ML-r²SCAN gives MgV2S4 (Pnnm) a total (electronic + ionic) dielectric constant of 16.0. ML-r²SCAN+U and HSE06 gives MnGeF6 (Fm-3m) a total (electronic + ionic) dielectric constant of 5.45. ML-r²SCAN and PBEsol+U predicts that AlZn2In7P8S2 (R3m) has a total (electronic + ionic) dielectric constant of 12.7. ML-r²SCAN predicts that Sr3TlV2NiAtO13 (P2_1/c) has a total (electronic + ionic) dielectric constant of 14.4. ML-r²SCAN+U+rVV10 and PBEsol+U gives NaBr2·2H2O (C2/m) a total (electronic + ionic) dielectric constant of 6.08. ML-r²SCAN gives RbH3PO3Cl (P2_1/c) a total (electronic + ionic) dielectric constant of 5.40. ML-r²SCAN and r²SCAN+rVV10 predicts that ScIrS3 (P2_1/c) has a total (electronic + ionic) dielectric constant of 22.2. ML-r²SCAN gives Sc3AlSiC4 (P321) a total (electronic + ionic) dielectric constant of 25.8. ML-r²SCAN and r²SCAN+rVV10 predicts that KAlSiSe4 (I-4) has a total (electronic + ionic) dielectric constant of 7.6. ML-r²SCAN and r²SCAN+rVV10 gives Sr2NBr (R-3m) a total (electronic + ionic) dielectric constant of 12.9. ML-r²SCAN+U and HSE06 gives Zn6FeGaO9 (P6_3/mmc) a total (electronic + ionic) dielectric constant of 10.3. ML-r²SCAN predicts that NiAl3SiN5 (Pmna) has a total (electronic + ionic) dielectric constant of 9.4. ML-r²SCAN+U, with PBEsol+U's ε∞ gives LaTi6Bi2PS16O3 (P-4) a total (electronic + ionic) dielectric constant of 31.0. ML-r²SCANh predicts that AcBi3Sb3AsS12 (Pnma) has a total (electronic + ionic) dielectric constant of 50.3. ML-r²SCAN and r²SCAN+rVV10 gives Sr(OH)2 (P-3m1) a total (electronic + ionic) dielectric constant of 7.7. ML-r²SCAN gives Sr3SnSe10 (Fm-3m) a total (electronic + ionic) dielectric constant of 17.3.